Task: estimate the ML-r2SCAN+rVV10 result for InGaP2(100) [zincblende (110)] covered by CaHBr(001), fit 3.
Answer: minimum interfacial distance 3.41 Å

Q: What does ML-r2SCAN+rVV10 give for K2Se(110) covered by V3B4(001), fit 4?
A: The minimum interfacial distance is 2.55 Å.

Q: What does ML-r2SCAN+rVV10 give for SiSe2(100) covered by NbSb2(001)?
A: The minimum interfacial distance is 2.60 Å.

Q: What does ML-r2SCAN+rVV10 give for Nb3Pt(110) covered by Fe2B(001)?
A: The minimum interfacial distance is 2.23 Å.

Task: estimate the ML-r2SCAN+rVV10 result for Li3As(10-11) covered by hexagonal Si3N4(11-20), fit 4.
Answer: minimum interfacial distance 1.89 Å

Q: What does ML-r2SCAN+rVV10 give for InBr(010) covered by SrIn2O4(100)?
A: The minimum interfacial distance is 2.19 Å.

Q: What does ML-r2SCAN+rVV10 give for SnTe(110) covered by SrBiO3(010)?
A: The minimum interfacial distance is 1.98 Å.

Task: estimate the ML-r2SCAN+rVV10 result for Ta2O5(100) covered by K(110).
Answer: minimum interfacial distance 2.64 Å

Task: estimate the ML-r2SCAN+rVV10 result for TaP(101) covered by Cd(10-11).
Answer: minimum interfacial distance 2.61 Å

Task: estimate the ML-r2SCAN+rVV10 result for Ia-3 In2O3(100) on I4/mmm Ba2HfS4(001).
Answer: minimum interfacial distance 2.34 Å

Q: What does ML-r2SCAN+rVV10 give for LuIr2(110) covered by Al(111)?
A: The minimum interfacial distance is 2.43 Å.

Q: What does ML-r2SCAN+rVV10 give for TiRe(110) covered by LaSF(101)?
A: The minimum interfacial distance is 2.23 Å.

Task: estimate the ML-r2SCAN+rVV10 result for CaMg2Bi2(0001) covered by Ni2Si(001).
Answer: minimum interfacial distance 2.50 Å

Task: estimate the ML-r2SCAN+rVV10 result for P42/mnm MoO2(101) on C2/c Bi2Ti4O11(201).
Answer: minimum interfacial distance 1.89 Å

Task: estimate the ML-r2SCAN+rVV10 result for InGaAs2(112) [zincblende (110)] covered by AgInS2(101).
Answer: minimum interfacial distance 2.39 Å

Q: What does ML-r2SCAN+rVV10 give for cubic HfO2(110) covered by ZnIn2Te4(100)?
A: The minimum interfacial distance is 2.93 Å.